crystal  space group  functional  result
triclinic KDy2Y6AuS13  P-1  ML-r2SCAN  electronic permittivity 5.5
PbHfO4  P2/c  ML-r2SCAN  electronic permittivity by r2SCAN 5.2
PrAlGa2SiO8  I-4  ML-HSE06  electronic permittivity 3.1
triclinic Ba8Ga3Pb2S17  P1  ML-HSE06  electronic permittivity 5.5
C18H16FNO2  P21  ML-r2SCAN and r2SCAN+rVV10  electronic permittivity 2.9
triclinic Cs2In2(Te4O10)(TeO3)2  P-1  ML-r2SCAN  electronic permittivity by r2SCAN 3.6
triclinic Ra3WO6  P-1  ML-r2SCAN  electronic permittivity 4.2
orthorhombic Li3GaSiO5  Pna2_1  ML-HSE06  electronic permittivity 2.7
monoclinic CuScSnTe3  P2_1/c  ML-r2SCAN and r2SCAN+rVV10  electronic permittivity 16
monoclinic TlGaBr4  P2/c  ML-HSE06  electronic permittivity 3.5
monoclinic Al2Te3  C2/m  ML-PBE0  electronic permittivity 6.3
barite (BaSO4)  -  ML-r2SCAN and r2SCAN+rVV10  electronic permittivity 2.7